Calculated results with some random noise added

Crystal; System; Functional; Result
rutile GeO2; Al_Ge-As_Ge complex; approximate HSE06; neutral complex dissociation energy 4.06 eV
hafnon, HfSiO4; Ti_Hf-V_O pair; approximate HSE06; binding energy (positive if they attract) (Fermi level at mid-gap) 0.19 eV